# Surrogate-model predictions for real and hypothetical materials

[ML-r2SCAN with HSE06 band edges] MnAlSi (I4mm), Sb on Si's site (remark: further charges may be stable): (1+/0) CTL below the CBM = 0.20 eV
[ML-HSE06] In7AlAs8 (F-43m), Sn substitutional on In (Sn_In) (remark: further charges may be stable): (1+/0) CTL below the CBM = 0.00 eV
[ML-HSE06] LaCuTeS (P21/c), F on Te's site (remark: further charges may be stable): (1+/0) CTL below the CBM = 0.03 eV
[ML-r2SCAN with HSE06 band edges] KAuF4 (C2/c), interstitial F (F_i) (remark: further charges may be stable): (1+/0) CTL below the CBM = 3.73 eV
[ML-HSE06] KVO3 (Cm), interstitial V (remark: further charges may be stable): (1+/0) CTL below the CBM = 1.22 eV
[ML-HSE06] Sr2P2Te6 (P2_1/c), Te vacancy (V_Te) (remark: further charges may be stable): (1+/0) CTL below the CBM = 1.79 eV
[ML-r2SCAN+rVV10 with HSE06 band edges] rock-salt KH, interstitial K (K_i) (remark: further charges may be stable): (1+/0) CTL below the CBM = 0.14 eV
[ML-HSE06] TeO3 (Pbcn), interstitial Sr atom (Sr_i) (remark: further charges may be stable): (1+/0) CTL below the CBM = 0.12 eV
[ML-r2SCAN with HSE06 band edges] YCuO2 (R-3m), interstitial H atom (H_i) (remark: further charges may be stable): (1+/0) CTL below the CBM = 2.40 eV
[ML-r2SCAN with HSE06 band edges] monteponite (CdO), Ho substitutional on Cd (Ho_Cd) (remark: further charges may be stable; 4f levels left out): (1+/0) CTL below the CBM = 0.00 eV
[ML-r2SCAN+rVV10 with HSE06 band edges] Mg5Ag2Sb4 (I-4), antisite Sb on the Mg sublattice (Sb_Mg) (remark: further charges may be stable): (1+/0) CTL below the CBM = 0.42 eV
[ML-r2SCAN with HSE06 band edges] SrZn2As2 (P-3m1), interstitial As (As_i) (remark: further charges may be stable): (1+/0) CTL below the CBM = 0.83 eV
[ML-DD-RSH-CAM] K3AlAs2 (P-1), Si substitutional on Al (Si_Al) (remark: further charges may be stable): (1+/0) CTL below the CBM = 0.09 eV
[ML-r2SCAN+rVV10 with HSE06 band edges] CuZn2AlTe4 (I-42m), Si substitutional on Al (Si_Al) (remark: further charges may be stable): (1+/0) CTL below the CBM = 0.82 eV
[ML-DD-RSH-CAM] MgZn2Te3 (Cc), antisite Zn on the Te sublattice (Zn_Te) (remark: further charges may be stable): (1+/0) CTL below the CBM = 1.68 eV
[ML-HSE06] ZnBeGe2N4 (I-4), Al substitutional on Be (Al_Be) (remark: further charges may be stable): (1+/0) CTL below the CBM = 0.03 eV
[ML-HSE06] WO3(N2O4) (Imm2), N vacancy (remark: further charges may be stable): (1+/0) CTL below the CBM = 2.20 eV
[ML-HSE06] Ca3BiN (Pm-3m), O substitutional on Bi (O_Bi) (remark: further charges may be stable): (1+/0) CTL below the CBM = 0.43 eV
[ML-r2SCAN with HSE06 band edges] Ca4Zn4Si2AsP7 (P2_13), S substitutional on P (S_P) (remark: further charges may be stable): (1+/0) CTL below the CBM = 0.09 eV
[ML-HSE06] SrGe2 (Pnma), Ge vacancy (V_Ge) (remark: further charges may be stable): (1+/0) CTL below the CBM = 0.53 eV
[ML-r2SCAN+rVV10 with HSE06 band edges] In2AsP (R3m), Sn substitutional on In (Sn_In) (remark: further charges may be stable): (1+/0) CTL below the CBM = 0.00 eV
[ML-HSE06] MgGa3ON3 (P1), Gd on Mg's site (remark: further charges may be stable; 4f levels left out): (1+/0) CTL below the CBM = 0.00 eV
[ML-DD-RSH-CAM] Ca2Si (Pnma), Ga on Si's site (remark: further charges may be stable): (1+/0) CTL below the CBM = 0.67 eV
[ML-HSE06] Ca2ZrTiGe2O10 (P-1), Al on Zr's site (remark: further charges may be stable): (1+/0) CTL below the CBM = 3.81 eV